Estimates for ideal, clean interfaces

Task: estimate the ML-r2SCAN+rVV10 result for cubic LaAlO3(110) covered by orthorhombic ScSi(010) (remark: this method failed a lab check: work of separation).
Answer: work of separation 1.9 J/m²

Q: What does ML-r2SCAN+rVV10 give for Im-3m Nb(110) on P63mc MoN(10-10)?
A: The work of separation is 4.8 J/m².

Q: What does ML-r2SCAN+rVV10 give for TiAl(101) deposited on LiTaO3(10−10) (remark: this method failed a lab check: a work of adhesion's change between two substrates)?
A: The work of separation is 2 J/m².

Task: estimate the ML-r2SCAN+rVV10 result for tetragonal WSi2(101) covered by cubic Ni3Ge(111).
Answer: work of separation 3.8 J/m²

Task: estimate the ML-r2SCAN+rVV10 result for C2/m TaAs2(20-1) on Cmcm NbB(010).
Answer: work of separation 3.6 J/m²

Q: What does ML-r2SCAN+rVV10 give for CuPd(110) deposited on C-terminated Ti3AlC(001) (remark: this method has passed no lab check, and failed one on pairs that react)?
A: The work of separation is 3.4 J/m².

Task: estimate the ML-r2SCAN+rVV10 result for P4/mmm NbIr(110) on R-3 Pd20Te7(11-20).
Answer: work of separation 3.7 J/m²

Task: estimate the ML-r2SCAN+rVV10 result for Fd-3m LiGa(111) on P6/mmm YB2(10-10).
Answer: work of separation 2.8 J/m²